| compound | symmetry | system | theory | remark | result |
|---|---|---|---|---|---|
| CrCo2Mo2P6CO24 | No. 2 | - | ML-r²SCAN+U | - | effective mass of electrons 13.9 m_e |
| K2ZnGeSe4 | No. 121 | - | ML-r²SCAN | - | ΔEf -0.97 eV atom⁻¹ |
| C4H7CaNO5 | P21/c | - | ML-r²SCAN+rVV10 and HSE06 | - | ε_inf 2.44 |
| Ru(0001) on MgF2(101) (rutile structure) | - | - | ML-r²SCAN+rVV10 | this method failed a lab check | separation work 0.68 J/m^2 |
| CuCl(110) (F-43m)/Fe(110) (Im-3m) stack | - | - | ML-r²SCAN+rVV10 | this method failed a lab check | ideal work of separation (W_sep) 1.98 J/m^2 |
| RhCu2Sn(211) surface | No. 59 | - | ML-r²SCAN | - | specific surface energy 1.27 J/m^2 |
| BaxSr1−xHfO3 (x = 0.5)–SrZrxTi1−xO3 (x = 0.25) heterointerface, strained to SrZr0.25Ti0.75O3 (001) | - | - | an ML model of a dielectric-dependent hybrid + spin-orbit coupling | this method failed a lab check | ΔEv (first layer relative to the second layer) -0.42 eV |
| Ba14Cd7GaRh7Au3(0001) surface | No. 156 | - | ML-r²SCAN | - | specific surface energy 0.29 J/m^2 |
| K2Hf4(O2)5 | C2/c | (30-1) surface | ML-r²SCAN | - | specific surface energy 0.85 J/m^2 |
| NaGaSi | No. 186 | - | ML-GGA-PBEsol | - | electron-phonon resistivity at 300 K 60 micro-ohm cm |
| Na4Zr5O12 | No. 164 | - | ML-r²SCAN | - | compression modulus 111 GPa |
| SrWO4 | No. 88 | - | ML-r²SCAN | - | G 35.7 GPa |
| Ti4Co2Pt3 | C2/m | - | ML-r²SCAN | - | predicted E_gap 0.00 eV |
| V12H11ClN2O2 | P-1 | - | ML-r²SCAN+rVV10 | - | ΔEf -0.68 eV atom⁻¹ |
| Hf4CaZn4(011) surface | No. 62 | - | ML-r²SCAN | - | WF 3.43 eV |
| amorphous Nb19.8Hf10.2O70 | - | - | ML-r²SCAN with HSE06's shift | a learned potential made the glass; this method failed a lab check | predicted Tauc gap 4.26 eV |